# Neural-network predictions for possibly hypothetical materials

orthorhombic ScSeO3Cl (Pbca, no. 61) by ML-r²SCAN+rVV10 → vibrational free energy at 50 K 62.0 meV per atom
trigonal barium iodide (P-3m1, no. 164) by ML-r²SCAN+U+rVV10 → vibrational free energy at 50 K 9.6 meV per atom
Hf2SeS3 (C2/m) by ML-r²SCAN+rVV10 → vibrational free energy at 50 K 35.2 meV per atom
orthorhombic VGa3O6 (F222, no. 22) by ML-DFT (r2SCAN) → vibrational free energy at 50 K 72.4 meV per atom
cubic AcK3Te3 (P213, no. 198) by ML-r²SCAN+rVV10 → vibrational free energy at 50 K 15.0 meV per atom
monoclinic Rb9Cs3BAs2P3 (P21/c, no. 14) by ML-r²SCAN+rVV10 → vibrational free energy at 50 K 19.2 meV per atom
Be3BiTeI3Br4 (Cc) by ML-r²SCAN+rVV10 → vibrational free energy at 50 K 32.3 meV per atom
cubic Ir2Sc3Ba (Pa-3, no. 205) by ML-DFT (r2SCAN) → vibrational free energy at 50 K 24.2 meV per atom
hexagonal SrP (P-62m, no. 189) by ML-r²SCAN+rVV10 → vibrational free energy at 50 K 31.8 meV per atom
SrNi2Cu4 (Fddd) by ML-DFT (r2SCAN) → vibrational free energy at 50 K 29.6 meV per atom
orthorhombic SnSbO4F (Pnma, no. 62) by ML-DFT (r2SCAN) → vibrational free energy at 50 K 69.4 meV per atom
triclinic ordered SrTe0.5S2.5 (P1, no. 1) by ML-r²SCAN+rVV10 → vibrational free energy at 50 K 30.8 meV per atom
rhombohedral Mn3Sc5N8 (R-3m, no. 166) by ML-DFT (r2SCAN) → vibrational free energy at 50 K 68.0 meV per atom
orthorhombic HfIn2Te5 (Pnma, no. 62) by ML-DFT (r2SCAN) → vibrational free energy at 50 K 16.4 meV per atom
monoclinic Ba2AsO4Cl (P21/m, no. 11) by ML-r²SCAN+U → vibrational free energy at 50 K 52.9 meV per atom
layered perovskite Ta2SrK2O7 by ML-DFT (r2SCAN) → vibrational free energy at 50 K 56.2 meV per atom